Properties predicted by machine learning for possibly hypothetical materials (not calculations).

Pt9Zn2Fe (P4/mmm) was studied in ML-r2SCAN, where its plasma frequency equals 4.72 eV.
Ca2HfTaO6 (P21/c) was studied in ML-r2SCAN, where its shear modulus equals 86 GPa.
a (110)-oriented NiIn3S2 surface (I4/mmm) was studied in an ML model of the study of adsorption in HSE06+D4 (starting from r2SCAN's structures), where its adsorption energy of OH by HSE06+D4 equals 0.17 eV.
Within ML-r2SCAN+rVV10, Pnnm CaBr2 (100) on a Cmcm Fe3Al2Si4 (001) substrate (remark: this method failed a lab check) is found to have a work of separation of 0.73 J/m².
Within ML-GW (G0W0 from r2SCAN), Y4AsPH2O8 (P4/mmm) is found to have an estimated band gap of 3.30 eV.
Within ML-r2SCAN+rVV10, K2Y2ZrS6 (C2/m) is found to have a hole mass of 0.87 m_e.
amorphous Y39Zr31Al30 oxynitride with 25% N was studied in ML-r2SCAN with HSE06's shift (remark: a learned potential made the glass; this method failed a lab check), where its estimated Tauc gap equals 3.82 eV.
a (0001)-oriented K3Al3Zn5S4O7 surface (P3m1) was studied in ML-r2SCAN, where its ionization potential equals 2.96 eV.
Within ML-HSE06 on a learned potential's paths, gallium vacancy migration in CsSrGaSe3 (Cmcm) (ion charge: 1, path: the easiest) is found to have a migration barrier of 0.97 eV.
BaScCr4In3S13 (P21) was studied in ML-HSE06, where its estimated band gap equals 2.19 eV.
As and In on each other's sites in In4As3P (Pmm2) (charge: 0) was studied in ML-r2SCAN+rVV10, where its energy to exchange two nearby atoms equals 2.91 eV.
Within ML-r2SCAN+rVV10 with HSE06 band edges, Fm-3m Cs2SnCl6 (110)/Ia-3 Dy2O3 (110) (remark: 4f levels left out) is found to have a valence offset (film less substrate) of -2.07 eV.
nickel tungstate (NiWO4) (I41md) was studied in ML-r2SCAN+U, where its electron effective mass equals 2.43 m_e.
TiPdRuY (Pmmm) was studied in ML-r2SCAN, where its plasma frequency equals 4.67 eV.
Within ML-r2SCAN, SbRu2AuN6 (I-42d) is found to have a bulk modulus of 175 GPa.
The Mg–Sb antisite pair in Mg3NiSb (R3m) (charge: 0) was studied in ML-r2SCAN, where its energy to exchange two nearby atoms equals 1.61 eV.
Fm-3m ScAs (100) on a P63/mmc MoTe2 (0001) substrate was studied in ML-r2SCAN+rVV10 (remark: this method failed a lab check), where its work of separation equals 0.40 J/m².
crystalline NbTc on an amorphous Al2O3 substrate was studied in ML-r2SCAN (remark: a learned potential made the glass; this method failed a lab check), where its effective work function equals 4.18 eV.
Within ML-r2SCAN+rVV10 with HSE06 band edges, Pca21 ZrO2 (210)/Fm-3m K2Pt (110), lattice match 2 is found to have a valence offset (film less substrate) of -2.62 eV.
a-TiTaSiAlOx (Ti:Ta:Si:Al = 35:31:31:3) was studied in ML-r2SCAN (remark: a learned potential made the glass), where its static dielectric constant equals 12.8.
Within ML-r2SCAN+rVV10, HfZr2P (C2) is found to have a shear modulus of 74 GPa.
In0.4375Ga0.5625As/Zn0.9375Cd0.0625Se on InAs(001) was studied in ML-HSE06 with spin–orbit coupling (remark: this method failed a lab check), where its hole barrier from the first layer into the second equals 0.67 eV.
A dilute Sn solute in Zr (P63/mmc) was studied in ML-r2SCAN, where its heat of solution from its element equals -1.29 eV.
Within ML-r2SCAN+rVV10, Fm-3m MnSe (100) on a Pnma Sb2Se3 (100) substrate (remark: this method failed a lab check) is found to have a work of separation of 0.35 J/m².
HfNiB4 (Cmmm) was studied in ML-r2SCAN, where its estimated band gap equals 0.00 eV.
a-Ta–Se (12 at.% Ta and 88 at.% Se) was studied in ML-r2SCAN+rVV10 (remark: a learned potential made the glass), where its density equals 4.77 g/cm³.
Within ML-r2SCAN+rVV10, Ba5SbSe2F11 (P63/mmc) is found to have a formation energy of -3.51 eV/atom.
Within ML-r2SCAN, Fe3Ca on an amorphous Al2O3 substrate (remark: a learned potential made the glass; this method failed a lab check) is found to have an effective work function of 3.34 eV.
Y3Ag4Sn4 (C2/m) was studied in ML-r2SCAN, where its resistivity at 300 K equals 27.6 μΩ cm.
Within ML-r2SCAN+rVV10 with HSE06 band edges, a Fm-3m Au (100) contact on Fm-3m YN (100) (remark: this method failed a lab check) is found to have an electron barrier of 0.15 eV.
Within ML-r2SCAN, a (100)-oriented ordered In0.75Ga0.25As surface (I-42m) is found to have an ionization potential of 5.09 eV.
a-SiKNaBOx (Si:K:Na:B = 66:21:7:6) was studied in ML-r2SCAN+rVV10 (remark: a learned potential made the glass), where its formation energy equals -2.82 eV/atom.